Estimated by a model fitted to DFT

{"compound": "rhombohedral perovskite LaCuO3(01-12) on an orthorhombic LaRhO3(100) substrate", "method": "estimated r²SCAN+rVV10", "remark": "this method failed a lab check: work of separation", "work of separation (WoS) [J/m2]": 2.31}
{"compound": "pyrochlore Bi2Ir2O7(110) on an orthorhombic Pd7Se4(010) substrate", "method": "estimated r²SCAN+rVV10", "work of separation (WoS) [J/m2]": 1.98}
{"compound": "tetragonal MnPd(101) on an orthorhombic Ag3Sn(100) substrate", "method": "estimated r²SCAN+rVV10", "work of separation (WoS) [J/m2]": 2.35}
{"compound": "P63/mmc Ti(10-10) on P63/mmc Co(10-11)", "method": "estimated r²SCAN+rVV10", "work of separation (WoS) [J/m2]": 5.26}
{"compound": "hexagonal VB2(10-12) on a bcc Cs(110) substrate", "method": "estimated r²SCAN+rVV10", "work of separation (WoS) [J/m2]": 1.1}
{"compound": "cubic ZrB12(110) on a B2 ThTe(110) substrate", "method": "estimated r²SCAN+rVV10", "work of separation (WoS) [J/m2]": 3.41}
{"compound": "B2 SmRh(110) on a rhombohedral InF3(0001) substrate", "method": "estimated r²SCAN+rVV10", "remark": "this method failed a lab check: work of separation", "work of separation (WoS) [J/m2]": 2.4}
{"compound": "cubic HoTe(100) on a kesterite-type Cu2ZnGeTe4(100) substrate", "method": "estimated r²SCAN+rVV10", "remark": "this method failed a lab check: work of separation", "work of separation (WoS) [J/m2]": 0.84}
{"compound": "cubic TaC(100) on a rhombohedral YOF(0001) substrate", "method": "estimated r²SCAN+rVV10", "remark": "this method failed a lab check: work of separation", "work of separation (WoS) [J/m2]": 0.81}
{"compound": "hexagonal NbAu2(10-10) on a face-centered cubic Rh(111) substrate", "method": "estimated r²SCAN+rVV10", "work of separation (WoS) [J/m2]": 5.45}
{"compound": "I41/amd Mo2N(001) on Fm-3m CrN(100)", "method": "estimated r²SCAN+rVV10", "remark": "this method failed a lab check: work of separation", "work of separation (WoS) [J/m2]": 4.18}
{"compound": "CaCu5-type YCo5(11-21) on a cubic MgAu(110) substrate", "method": "estimated r²SCAN+rVV10", "work of separation (WoS) [J/m2]": 2.61}
{"compound": "orthorhombic TiGe2(010) on a tetragonal Nb5Ge3(110) substrate", "method": "estimated r²SCAN+rVV10", "work of separation (WoS) [J/m2]": 3.3}
{"compound": "Fm-3m LaSb(100) on P4/nmm BiOI(001)", "method": "estimated r²SCAN+rVV10", "remark": "this method failed a lab check: work of separation", "work of separation (WoS) [J/m2]": 0.29}
{"compound": "fcc Cu(110) on a tetragonal ThOSe(001) substrate", "method": "estimated r²SCAN+rVV10", "remark": "this method failed a lab check: work of separation", "work of separation (WoS) [J/m2]": 1.08}
{"compound": "scheelite-type CaWO4(101) on an orthorhombic SrN6(113) substrate", "method": "estimated r²SCAN+rVV10", "work of separation (WoS) [J/m2]": 0.77}